Q: What does ML-r2SCAN+rVV10 give for Sb<sub>2</sub>TeS<sub>2</sub> (2L) (remark: this method failed a lab check)?
A: The energy per unit area required to separate the layers is 0.30 J m⁻².

Task: estimate the ML-r2SCAN+rVV10 result for CoC<sub>2</sub>N<sub>2</sub>S<sub>2</sub> (2L) (remark: this method failed a lab check).
Answer: energy per unit area required to separate the layers 0.22 J m⁻²

Task: estimate the ML-r2SCAN+rVV10 result for AuI (2L) (remark: this method failed a lab check).
Answer: energy per unit area required to separate the layers 0.26 J m⁻²

Q: What does ML-r2SCAN+rVV10 give for bilayer Pd3Pb2Te2 (remark: this method failed a lab check)?
A: The energy per unit area required to separate the layers is 0.57 J m⁻².

Q: What does ML-r2SCAN+rVV10 give for AgS<sub>2</sub> (2L) (remark: this method failed a lab check)?
A: The energy per unit area required to separate the layers is 0.39 J m⁻².

Q: What does ML-r2SCAN+rVV10 give for TaOBr<sub>2</sub> (2L) (remark: this method failed a lab check)?
A: The energy per unit area required to separate the layers is 0.23 J m⁻².

Q: What does ML-r2SCAN+rVV10 give for ZrTiSe<sub>4</sub> (2L) (remark: this method failed a lab check)?
A: The energy per unit area required to separate the layers is 0.31 J m⁻².

Q: What does ML-r2SCAN+rVV10 give for MoPbSeO₆ in bilayer form (remark: this method failed a lab check)?
A: The energy per unit area required to separate the layers is 0.49 J m⁻².

Task: estimate the ML-r2SCAN+rVV10 result for Zn<sub>3</sub>Al<sub>2</sub>S<sub>6</sub> (2L) (remark: this method failed a lab check).
Answer: energy per unit area required to separate the layers 0.39 J m⁻²

Task: estimate the ML-r2SCAN+rVV10 result for PdNbI<sub>2</sub> (2L) (remark: this method failed a lab check).
Answer: energy per unit area required to separate the layers 0.28 J m⁻²

Q: What does ML-r2SCAN+rVV10 give for bilayer NaCl(H2Ge)2 (remark: this method failed a lab check)?
A: The energy per unit area required to separate the layers is 0.27 J m⁻².

Q: What does ML-r2SCAN+rVV10 give for Ta<sub>2</sub>SiSe<sub>7</sub> (2L) (remark: this method failed a lab check)?
A: The energy per unit area required to separate the layers is 0.32 J m⁻².

Task: estimate the ML-r2SCAN+rVV10 result for Pb<sub>2</sub>Sb<sub>2</sub>S<sub>5</sub> (2L) (remark: this method failed a lab check).
Answer: energy per unit area required to separate the layers 0.30 J m⁻²

Task: estimate the ML-r2SCAN+rVV10 result for ScPS<sub>4</sub> (2L) (remark: this method failed a lab check).
Answer: energy per unit area required to separate the layers 0.23 J m⁻²

Task: estimate the ML-r2SCAN+rVV10 result for CoTeSe<sub>3</sub> (2L) (remark: this method failed a lab check).
Answer: energy per unit area required to separate the layers 0.46 J m⁻²

Task: estimate the ML-r2SCAN+rVV10 result for Au<sub>2</sub>Te<sub>3</sub>O<sub>10</sub> (2L) (remark: this method failed a lab check).
Answer: energy per unit area required to separate the layers 0.58 J m⁻²

Q: What does ML-r2SCAN+rVV10 give for TcO<sub>3</sub>F (2L) (remark: this method failed a lab check)?
A: The energy per unit area required to separate the layers is 0.28 J m⁻².

Q: What does ML-r2SCAN+rVV10 give for NbCoS<sub>2</sub> (2L) (remark: this method failed a lab check)?
A: The energy per unit area required to separate the layers is 0.39 J m⁻².

Task: estimate the ML-r2SCAN+rVV10 result for bilayer FeCl3 (remark: this method failed a lab check).
Answer: energy per unit area required to separate the layers 0.19 J m⁻²

Q: What does ML-r2SCAN+rVV10 give for TaS<sub>2</sub>Cl<sub>2</sub> (2L) (remark: this method failed a lab check)?
A: The energy per unit area required to separate the layers is 0.23 J m⁻².

Q: What does ML-r2SCAN+rVV10 give for Ta<sub>4</sub>Co<sub>2</sub>PdSe<sub>12</sub> (2L) (remark: this method failed a lab check)?
A: The energy per unit area required to separate the layers is 0.34 J m⁻².

Q: What does ML-r2SCAN+rVV10 give for bilayer Sn(OH)2 (remark: this method failed a lab check)?
A: The energy per unit area required to separate the layers is 0.50 J m⁻².

Task: estimate the ML-r2SCAN+rVV10 result for PbBi<sub>2</sub>Te<sub>4</sub> (2L) (remark: this method failed a lab check).
Answer: energy per unit area required to separate the layers 0.31 J m⁻²

Q: What does ML-r2SCAN+rVV10 give for Sn<sub>2</sub>As<sub>2</sub>Te<sub>5</sub> (2L) (remark: this method failed a lab check)?
A: The energy per unit area required to separate the layers is 0.35 J m⁻².

Task: estimate the ML-r2SCAN+rVV10 result for bilayer TaS3 (remark: this method failed a lab check).
Answer: energy per unit area required to separate the layers 0.34 J m⁻²

Q: What does ML-r2SCAN+rVV10 give for Cu<sub>3</sub>Te<sub>2</sub>O<sub>6</sub>I<sub>2</sub> (2L) (remark: this method failed a lab check)?
A: The energy per unit area required to separate the layers is 0.27 J m⁻².

Q: What does ML-r2SCAN+rVV10 give for BiSe<sub>2</sub>O<sub>5</sub>(OH) (2L) (remark: this method failed a lab check)?
A: The energy per unit area required to separate the layers is 0.30 J m⁻².

Q: What does ML-r2SCAN+rVV10 give for TiTe<sub>5</sub> (2L) (remark: this method failed a lab check)?
A: The energy per unit area required to separate the layers is 0.29 J m⁻².

Task: estimate the ML-r2SCAN+rVV10 result for NbCoTe<sub>2</sub> (2L) (remark: this method failed a lab check).
Answer: energy per unit area required to separate the layers 0.37 J m⁻²

Task: estimate the ML-r2SCAN+rVV10 result for AuTeBr (2L) (remark: this method failed a lab check).
Answer: energy per unit area required to separate the layers 0.26 J m⁻²

Q: What does ML-r2SCAN+rVV10 give for HfTiS<sub>6</sub> (2L) (remark: this method failed a lab check)?
A: The energy per unit area required to separate the layers is 0.33 J m⁻².

Task: estimate the ML-r2SCAN+rVV10 result for bilayer NiS2 (remark: this method failed a lab check).
Answer: energy per unit area required to separate the layers 0.45 J m⁻²